Approximate values: calculated results with some random noise added.

The approximate DFT (r2SCAN) functional places the band offset shift (In$_{0.25}$Ga$_{0.75}$As − GaAs) for bismuth substituted for arsenic at the interface of In$_{0.25}$Ga$_{0.75}$As grown on GaAs(001) (1.56·10¹⁴ at./cm²) at about 0.0 eV.
Approximate DFT (r2SCAN) puts the band offset shift (AlN − GaN) for Sb in place of N at the interface of AlN on GaN(0001) (0.71×10¹⁴ per cm²) at -0.05 eV.
With the approximate DFT (r2SCAN) functional, the shift in band alignment of silicon with respect to Si$_{0.75}$Ge$_{0.25}$ for the Si/Si$_{0.75}$Ge$_{0.25}$(001) heterostructure with Pb replacing an interfacial Ge or Si atom (1.66·10¹⁴ at./cm²) (remark: the alloy is an ordered stand-in) works out to about 0.01 eV.
If you need the band offset shift (In$_{0.5}$Al$_{0.5}$As − InP) for the Bi-for-As or Bi-for-P substitution at the heterointerface of In$_{0.5}$Al$_{0.5}$As on (001)-oriented InP (0.72·10¹⁴ at./cm²), approximate DFT (r2SCAN) gives 0.00 eV.
Note on GaAs on Ge(001) with S incorporated on Ge sites at the interface (0.78·10¹⁴ at./cm²): change in ΔE$_{v}$ and ΔE$_{c}$ (GaAs − Ge) with approximate DFT (r2SCAN) is about 0.21 eV.
Method: approximate DFT (r2SCAN); property: band offset shift (Al$_{0.25}$Ga$_{0.75}$N − GaN); structure: tellurium substituted for nitrogen at the interface of Al$_{0.25}$Ga$_{0.75}$N grown on GaN(0001) (2.85·10¹⁴ at./cm²); value: about 0.2 eV.
Evaluating the band offset shift (In$_{0.25}$Ga$_{0.75}$N − GaN) for the Cd-for-Ga or Cd-for-In substitution at the heterointerface of In$_{0.25}$Ga$_{0.75}$N on (0001)-oriented GaN (2.85·10¹⁴ at./cm²) (remark: a nearly equal site gives another shift) with approximate DFT (r2SCAN) gives about 0.19 eV.
